At the ML-r2SCAN+rVV10 level, the Rh(111)/TaSi₂(112̄1) interface (remark: this method failed a lab check) shows an equilibrium contact angle of 25 degrees.
At the ML-r2SCAN+rVV10 level, the CuAu(101)/MgF₂(110) interface (remark: this method failed a lab check) shows an equilibrium contact angle of 129 degrees.
According to ML-r2SCAN+rVV10, the Nb(110)/rutile-type GeO₂(110) interface (remark: this method failed a lab check) has an equilibrium contact angle of 85 degrees.
At the ML-r2SCAN+rVV10 level, the V(110)/CaTiO₃(001) interface (remark: this method failed a lab check) shows an equilibrium contact angle of 93 degrees.
According to ML-r2SCAN+rVV10, Cu(111) on LiCl(001) (rock salt structure) (remark: this method failed a lab check) has an equilibrium contact angle of 142 degrees.
According to ML-r2SCAN+rVV10, the TiN(001)/NaCl(001) interface (remark: this method failed a lab check) has an equilibrium contact angle of 147 degrees.
At the ML-r2SCAN+rVV10 level, the Ti(0001)/W₂C(101) interface (remark: this method failed a lab check) shows an equilibrium contact angle of 1 degrees.
At the ML-r2SCAN+rVV10 level, the Co(0001)/rutile-type SiO₂(110) interface (remark: this method failed a lab check) shows an equilibrium contact angle of 123 degrees.
At the ML-r2SCAN+rVV10 level, the Cu(111)/Ti-terminated Ti₂AlC(0001) interface (remark: this method failed a lab check) shows an equilibrium contact angle of 0 degrees.
At the ML-r2SCAN+rVV10 level, the V(110)/LiNbO₃(112̄0) interface (remark: this method failed a lab check) shows an equilibrium contact angle of 87 degrees.
At the ML-r2SCAN+rVV10 level, the K(110)/YB-terminated YB₂(112̄1) interface (remark: this method failed a lab check) shows an equilibrium contact angle of 1 degrees.
According to ML-r2SCAN+rVV10, the Re(0001)/Li₂SiO₃(100) interface (remark: this method failed a lab check) has an equilibrium contact angle of 144 degrees.